Properties predicted by machine learning for possibly hypothetical materials (not simulated directly):

1. junction between Si0.9375Sn0.0625 and Cd0.1875Mg0.8125S, strained to Si0.5Ge0.5 (001): ML-HSE06 + SOC (remark: this method failed a lab check) CBM of Cd0.1875Mg0.8125S relative to Si0.9375Sn0.0625 0.42 eV